crystal, space group, method, cohesive energy [eV atom⁻¹]
Ni₂PtSn₄, No. 12, ML-r2SCAN+rVV10, 4.53
Lu2NiAg, Fm-3m, ML-r²SCAN, 4.34